Rough figures, taken from calculations and perturbed at random

monoclinic HfO2 [P21/c], C on O's site next to Sn on Hf's site
functional: approximate HSE06
remark: some electrons of C_O–Sn_Hf(-4) may be the host's own
E(-2/-4) - E_VBM: 5.85 eV

alpha-alumina [R-3c], Y_Al–C_Al center
functional: approximate HSE06
E(+1/0) - E_VBM: 5.01 eV

2H-molybdenum disulfide [P63/mmc], H_i–Va_Mo center
functional: approximate HSE06
E(-1/-2) - E_VBM: 1.19 eV

zinc-blende InP [F-43m], In vacancy
functional: approximate HSE06
remark: v_In(0) can rearrange into a lower defect; the host may rearrange around v_In(0); v_In can rearrange into a lower defect
E(0/-1) - E_VBM: 0.74 eV

bixbyite In2O3 [Ia-3], Hf on In's site next to N on O's site
functional: approximate HSE06
E(+1/0) - E_VBM: 1.13 eV

magnesium oxide [Fm-3m], Va_O–Al_Mg center
functional: approximate HSE06
E(+3/+2) - E_VBM: 2.38 eV

wurtzite BeO [P63mc], B on Be's site next to F on O's site
functional: approximate HSE06
remark: B_Be–F_O can rearrange into a lower defect
E(+2/+1) - E_VBM: 5.42 eV

4H-SiC [P63mc], Be on Si's site next to Mg on Si's site
functional: approximate HSE06
E(-2/-3) - E_VBM: 1.58 eV